1. Ti3PtSi2N2 [P3m1]: ML-r2SCAN meta-GGA ωp,min 2.56 eV
2. Ga5SnAl6 [No. 71]: ML-r2SCAN meta-GGA ωp,min 9.19 eV
3. CrCoGa12 [Amm2]: ML-r2SCAN meta-GGA ωp,min 2.58 eV
4. CaHf2CSb [R-3m]: ML-r2SCAN meta-GGA ωp,min 2.34 eV
5. Y11Ga4Al9 [No. 65]: ML-r2SCAN meta-GGA ωp,min 1.48 eV
6. Mg3Co2Ru [No. 123]: ML-r2SCAN meta-GGA ωp,min 2.54 eV
7. Ru2TiGe [No. 194]: ML-r2SCAN meta-GGA ωp,min 3.00 eV
8. Ba2Al2SnAs3 [P1]: ML-r2SCAN+rVV10 ωp,min 0.78 eV